Surrogate-model predictions

When the +2 state of Ru_i in zinc-blende GaSb is calculated with estimated r2SCAN, the rate-limiting migration barrier is 0.93 eV.

When a complex of La replacing a Si atom and Na substituting for C in 4H-SiC is calculated with ML-predicted HSE06 (remark: shallow levels aren't counted), the -1/-2 level relative to the VBM is 2.21 eV.

When Na atom at an interstitial site [+1] in rock-salt MgO is calculated with surrogate r2SCAN, the diffusion barrier is 1.18 eV.

When a complex of a C atom occupying a N site and Nb substituting for Si in β-Si3N4 is calculated with estimated HSE06, the pair binding energy (C_N(-1) + Nb_Si(+1) → C_N–Nb_Si(0)) is 1.23 eV.

We ran surrogate HSE06 on the Zn_Sn-Zr_Sn pair in alpha-SnO (P4/nmm) and found that its stabilization energy of the pair in Zn_Sn(0) + Zr_Sn(0) → Zn_Sn–Zr_Sn(0) is 0.11 eV.

We ran ML-estimated HSE06 on a complex of In replacing a Zn atom and Zr in place of one Zn atom in zinc-blende ZnSe and found that its neutral-state association energy is 0.16 eV.

When substitutional Sn on the Ga sublattice next to a N_i interstitial in β-Ga2O3 (C2/m) is calculated with ML-estimated HSE06, the binding energy (positive if they attract) (between neutral defects) is 1.9 eV.

We ran surrogate HSE06 on an extra Cl atom between lattice sites directly beside one Na atom in an interstitial position in α-Ge and found that its fixed-charge binding energy for Cl_i(0) + Na_i(+1) + e⁻ → Cl_i–Na_i(0) is 0.43 eV.

When the Re interstitial carrying total charge +3 in CdTe (zinc-blende) is calculated with ML-estimated r2SCAN, the activation energy for migration is 1.18 eV.

When P on Te's site next to Zr on Zn's site in ZnTe (F-43m) is calculated with estimated HSE06, the binding energy associated with P_Te(-1) + Zr_Zn(0) → P_Te–Zr_Zn(-1) is 0.27 eV.

When substitutional Na on the B sublattice next to a F atom at an interstitial site in hexagonal BN is calculated with estimated HSE06, the association energy for Na_B(-1) + F_i(-1) → Na_B–F_i(-2) is 0.88 eV.

When Fe on In's site next to Zr on In's site in zinc-blende InP is calculated with ML-predicted HSE06, the binding energy associated with Fe_In(0) + Zr_In(+1) → Fe_In–Zr_In(+1) is 0.05 eV.

We ran ML-estimated HSE06 on the Cd_Ga-Cu_i pair in zinc-blende GaP and found that its equilibrium binding energy at the valence band's top is 0.59 eV.

When Se on O's site next to interstitial Fe in α-quartz SiO2 is calculated with estimated HSE06, the binding energy evaluated at mid-gap is 0.28 eV.

When the Ge interstitial [+2] in Al2O3 (C2/m) (θ-phase) is calculated with estimated HSE06, the activation energy for migration is 0.88 eV.

When Lu substituting for Ti paired with a Cu interstitial in anatase (TiO2) is calculated with ML-HSE06 (remark: shallow levels aren't counted), the +1/0 level relative to the VBM is 2.16 eV.

When W interstitial in charge state +2 in wurtzite BeO is calculated with estimated r2SCAN, the migration barrier is 1.81 eV.

When mobile interstitial Pd with charge +1 in WSe2 (bulk 2H) is calculated with ML-r2SCAN, the kinetic barrier to long-range diffusion is 0.61 eV.

When N on O's site next to Si on Zr's site in Hf0.5Zr0.5O2 in hafnia's polar orthorhombic form, with Hf and Zr in alternate (001) planes is calculated with estimated HSE06, the binding energy at E_F = the host's own trapped hole's level is 2.78 eV.

We ran estimated r2SCAN on mobile interstitial Fe carrying total charge +4 in ZrO2 (P21/c) (monoclinic) and found that its kinetic barrier to long-range diffusion is 2.83 eV.

We ran ML-predicted r2SCAN on Ge on interstitial sites in charge state +4 in SnO2 (rutile) and found that its migration barrier is 0.45 eV.

We ran ML-predicted HSE06 on a nearest-neighbor pair of an extra, interstitial nitrogen atom and tungsten replacing an indium atom in bixbyite In2O3 (Ia-3) and found that its association energy for W_In(+3) + N_i(+1) → W_In–N_i(+4) is -0.83 eV.

When C at an O site paired with a Cl_i interstitial in hafnon, HfSiO4 is calculated with ML-HSE06, the energy gain upon C_O(-2) + Cl_i(-1) → C_O–Cl_i(-3) is 0.09 eV.

When Li substituting B and migrating via a B vacancy with charge -1 in BAs (F-43m) (zinc-blende) is calculated with estimated HSE06, the rate-limiting migration barrier is 3.47 eV.